Estimates, from a fitted model

# ML-estimated static dielectric constant; ML-estimated Debye temperature Θ_D [K]; ML-estimated shear modulus G [GPa]; ML-estimated Vickers hardness [GPa]; ML-estimated band gap energy [electron volts]
K$_8$MoW$_3$S$_{16}$, 8.4 175 7.5 1.0 2.33
KYH$_2$P$_2$O$_8$, 7.5 414 26.1 3.3 7.71
Ba$_{0.08}$C$_{0.92}$Cl$_2$O (#14), 3.48 161 4.06 0.9 5.87
Na$_5$As$_{1.8}$P$_{1.2}$O$_{10}$, 6.6 422 27.6 3.0 5.10
NaGe2As3O12, 7.9 455 43.4 6.9 4.44
Ba$_{0.9}$Sr$_{0.1}$WO$_4$, 9.2 267 27.9 3.5 4.76
ErCa$_2$O$_5$, 13.8 458 56 5.7 4.59
Ba$_2$YbCe$_{0.018}$NbS$_{1.2072}$O$_{4.8288}$, 31.5 338 54 6.7 2.81
PrHoO$_3$, 23.8 401 72 7.4 5.28
Zn$_{0.23}$Sr$_{0.77}$O (#225), 13.4 403 54 5.4 4.26
LiSnAsO5, 9.6 451 47.7 4.7 4.48
KBiMoWO8, 25.0 271 28.2 3.5 3.08
Sc2Ti4N9, 38.4 731 127 15 1.05
K$_2$Sm$_4$Nb$_2$Ag$_2$O$_{13}$, 23.5 357 49.1 6.3 3.34
La3Cr2Fe4O13, 23.1 484 74 10 1.69
Sn$_{0.98}$Si$_{0.02}$O$_2$, 12.7 558 103 12 3.84